Properties predicted by machine learning (not first-principles results)

tetragonal Cu$_2$CdGeSe$_4$ (copper cadmium germanium selenide) (I$\bar{4}$2m), Sb at the Ge position, in the growth environment that most promotes this defect; ML-r2SCAN with HSE06 band edges (remark: further charges may be stable); formation energy at the VBM for charge state 0 1.23 eV
cubic CdSe (cadmium(II) selenide) (F$\bar{4}$3m), interstitial Li atom, in the growth environment that most promotes this defect; ML-r2SCAN+rVV10 with HSE06 band edges (remark: further charges may be stable); formation energy at the VBM for charge state 0 0.43 eV
monoclinic Cu$_2$NiSiTeS$_3$ (Cm), Zn at the Si position, in the growth environment that most promotes this defect; ML-r2SCAN with HSE06 band edges (remark: further charges may be stable); formation energy at the VBM for charge state 0 1.69 eV
monoclinic TeSeO$_4$ (Cc), interstitial H atom, in the growth environment that most promotes this defect; ML-r2SCAN with HSE06 band edges (remark: further charges may be stable); formation energy at the VBM for charge state 0 1.50 eV